Estimates for ideal, clean interfaces

formula & theory & remark & result \\
\hline
P6/mmm YCu5(10-10) on P63/mmc Ta2AlC(0001) & ML-estimated r2SCAN+rVV10 & - & work per unit area to separate the interface into two free surfaces 3.86 J m⁻² \\
Ag3Sn(100)/Cr(110) interface & ML-estimated r2SCAN+rVV10 & - & work per unit area to separate the interface into two free surfaces 2.89 J m⁻² \\
Fd-3m LuIr2(100) on I4/m Hf5Te4(110) & ML-estimated r2SCAN+rVV10 & - & work per unit area to separate the interface into two free surfaces 2.4 J m⁻² \\
LaCuO3(10-14)/ZnSe(110) interface & ML-estimated r2SCAN+rVV10 & this method failed a lab check: work of separation & work per unit area to separate the interface into two free surfaces 1.24 J m⁻² \\
Fm-3m Rh(111) on I-42d SiO2(110) & ML-estimated r2SCAN+rVV10 & this method failed a lab check: work of separation & work per unit area to separate the interface into two free surfaces 1.63 J m⁻² \\
NdTe(100)/cubic ZrO2(111) interface & ML-estimated r2SCAN+rVV10 & this method failed a lab check: work of separation & work per unit area to separate the interface into two free surfaces 0.76 J m⁻² \\
Pm-3m Pd3Sn(100) on P-62m SrAs(10-10) & ML-estimated r2SCAN+rVV10 & this method failed a lab check: work of separation & work per unit area to separate the interface into two free surfaces 2.31 J m⁻² \\
Ti2N(110)/Zn2PN3(100) interface & ML-estimated r2SCAN+rVV10 & this method failed a lab check: work of separation & work per unit area to separate the interface into two free surfaces 2.99 J m⁻² \\
Ti2AlC(0001)/Sm2O2Te(103) interface & ML-estimated r2SCAN+rVV10 & this method failed a lab check: work of separation & work per unit area to separate the interface into two free surfaces 2.32 J m⁻² \\
NaBr(100)/SnO(001) interface & ML-estimated r2SCAN+rVV10 & - & work per unit area to separate the interface into two free surfaces 0.2 J m⁻² \\
WC(10-10)/RbCaF3(100) interface & ML-estimated r2SCAN+rVV10 & this method failed a lab check: work of separation & work per unit area to separate the interface into two free surfaces 0.38 J m⁻² \\
Pd-terminated delafossite-structured PdCoO2(0001) with an Al(111) overlayer & ML-estimated r2SCAN+rVV10 & this method has passed no lab check, and failed one on pairs that react & reversible work per unit area to separate the interface into two free surfaces 5.27 J m⁻² \\